Q: What does ML-HSE06+SOC give for the interface of SiGe (75% Ge) with InAlP (37.5% In), (001) orientation, at the in-plane lattice constant of In0.125Al0.875As (remark: this method failed a lab check)?
A: The ΔE_c (In0.375Al0.625P relative to Si0.25Ge0.75) is 0.08 eV.

Task: estimate the ML-r2SCAN result for Rh2ZrLa (I4/mmm, no. 139).
Answer: bulk resistivity at room temperature 20.7 μΩ·cm